Calculated results with some random noise added

Formula & Space group & Case & Method & Remark & Result \\
\hline
alpha-Al2O3 & R-3c & interstitial O & approximate HSE06 & - & transition level above valence band (+1/0) 1.29 eV \\
HfO2 & Pca21 & F on O's site next to Sr on Hf's site & approximate HSE06 & the host may rearrange around F_O–Sr_Hf(+2); the host may rearrange around F_O–Sr_Hf(+1) & transition level above valence band (+2/+1) 0.58 eV \\
4H-SiC & - & complex formed by a silicon vacancy and carbon-site chlorine & approximate HSE06 & - & transition level above valence band (+1/0) 1.26 eV \\
wurtzite AlN & P63mc & Li on Al's site & approximate HSE06 & - & transition level above valence band (0/-1) 0.51 eV \\
diamond cubic Si & Fd-3m & Al on Si's site next to Se on Si's site & approximate HSE06 & at or just beyond a band edge in HSE06 & transition level above valence band (0/-1) 1.4 eV \\
h-BN & P63/mmc & Si on B's site next to a vacancy of B & approximate HSE06 & - & transition level above valence band (0/-1) 3.39 eV \\
bixbyite In$_2$O$_3$ & - & complex formed by indium-site titanium and oxygen-site nitrogen & approximate HSE06 & - & transition level above valence band (+3/+2) 1.4 eV \\
GaN & - & complex formed by a native nitrogen interstitial and nitrogen-site arsenic & approximate HSE06 & As_N–N_i(-1) is lower with its parts further apart & transition level above valence band (0/-1) 2.63 eV \\
HfZrO4 & Pc & N on O's site next to Y on Hf's site, an ordered alloy & approximate HSE06 & - & transition level above valence band (0/-2) 1.87 eV \\
quartz (SiO$_2$) & P3$_2$21, trigonal & complex formed by oxygen-site nitrogen and silicon-site magnesium & approximate HSE06 & Mg_Si–N_O can rearrange into a lower defect & transition level above valence band (+1/0) 2.75 eV \\
hexagonal La$_2$O$_3$ & P-3m1, trigonal & lanthanum-site carbon & approximate HSE06 & C_La(-3) can rearrange into a lower defect; C_La can rearrange into a lower defect; the host may rearrange around C_La(-4); the host may rearrange around C_La(-3) & transition level above valence band (-3/-4) 4.26 eV \\
rutile GeO2 & P42/mnm & N on O's site next to a vacancy of O & approximate HSE06 & N_O–v_O(+4) may not be converged & transition level above valence band (+4/+2) 0.3 eV \\